Estimates for ideal, clean interfaces

hexagonal Mo2GaC (0001) on top of tetragonal Pr2O2Te (101) | surrogate r2SCAN+rVV10 (remark: this method failed a lab check: work of separation) | work of separation per unit area: 1.7 J/m²
CsCl-type NdZn (100) on top of orthorhombic CsS (010) | surrogate r2SCAN+rVV10 (remark: this method failed a lab check: work of separation) | work of separation per unit area: 1.3 J/m²
I4/mcm SrS2(112) on Fm-3m Mg2Sn(110) | surrogate r2SCAN+rVV10 | work of separation per unit area: 1.3 J/m²
Pnna GeAsSe(001) on P-3m1 Cs2PtC2(11-20) | surrogate r2SCAN+rVV10 | work of separation per unit area: 0.6 J/m²
P63/mmc C(0001) on R-3m SnSb2Te4(0001) | surrogate r2SCAN+rVV10 (remark: this method failed a lab check: work of separation) | work of separation per unit area: 0.3 J/m²
tetragonal Zr2Ni (101) on top of trigonal CaCd2P2 (10-11) | surrogate r2SCAN+rVV10 (remark: this method failed a lab check: work of separation) | work of separation per unit area: 2.2 J/m²
orthorhombic LaRh (010) on top of cubic AcH2 (110) | surrogate r2SCAN+rVV10 | work of separation per unit area: 1.4 J/m²
hexagonal Mn5Ge3 (10-10) on top of tetragonal WO3 (001) | surrogate r2SCAN+rVV10 (remark: this method failed a lab check: work of separation) | work of separation per unit area: 1 J/m²
cubic SrPd2 (100) on top of trigonal Ce2N2Se (01-11) | surrogate r2SCAN+rVV10 (remark: this method failed a lab check: work of separation) | work of separation per unit area: 1.5 J/m²
orthorhombic GeSe (100) on top of rhombohedral YOF (01-12) | surrogate r2SCAN+rVV10 | work of separation per unit area: 0.5 J/m²
tetragonal AlInAs2 (112) [zincblende (110)] on top of spinel Mg2GeO4 (110) | surrogate r2SCAN+rVV10 | work of separation per unit area: 1.9 J/m²
B2 PrMg (110) on top of cubic Si (100) | surrogate r2SCAN+rVV10 (remark: this method failed a lab check: work of separation) | work of separation per unit area: 2.7 J/m²
hexagonal SrPd5 (10-10) on top of cubic ZnS (110) | surrogate r2SCAN+rVV10 (remark: this method failed a lab check: work of separation) | work of separation per unit area: 1.7 J/m²
tetragonal ZnSnP2 (110) on top of tetragonal PbTiO3 (210) | surrogate r2SCAN+rVV10 | work of separation per unit area: 1.1 J/m²
Fm-3m Al(111) on P63/mmc Hf2S(10-10) | surrogate r2SCAN+rVV10 | work of separation per unit area: 2.1 J/m²
orthorhombic GeS (001) on top of tetragonal TmOI (001) | surrogate r2SCAN+rVV10 | work of separation per unit area: 0.2 J/m²
Al (001)–In2O3 (110) (bixbyite structure) interface | surrogate r2SCAN+rVV10 (remark: this method failed a lab check: a work of adhesion's change between two substrates) | interface separation energy: 2.2 J/m²
Cmcm LaRh(010) on Pm-3m YbHg(100) | surrogate r2SCAN+rVV10 | work of separation per unit area: 1.7 J/m²
WC-type MoP (10-11) on top of hexagonal LiPd (10-10) | surrogate r2SCAN+rVV10 | work of separation per unit area: 3.2 J/m²
cubic VH2 (111) on top of tetragonal Hf2Si (101) | surrogate r2SCAN+rVV10 | work of separation per unit area: 2.8 J/m²
L10 MnPt (110) on top of tetragonal CoSn2 (110) | surrogate r2SCAN+rVV10 | work of separation per unit area: 2.6 J/m²
α-MoGe2 (100) on top of tetragonal Y2BiO2 (001) | surrogate r2SCAN+rVV10 | work of separation per unit area: 2.5 J/m²
tetragonal W5Si3 (110) on top of cubic LaCd (110) | surrogate r2SCAN+rVV10 | work of separation per unit area: 2.7 J/m²
antifluorite Rh2P (111) on top of bcc Na (111) | surrogate r2SCAN+rVV10 | work of separation per unit area: 1.5 J/m²